Predictions of a model fitted to DFT for possibly hypothetical materials (not calculations):

We ran ML-r²SCAN on Y₂InN (P6₃/mmc) and found that its intrinsic resistivity at 300 K is 36.1 μΩ-cm.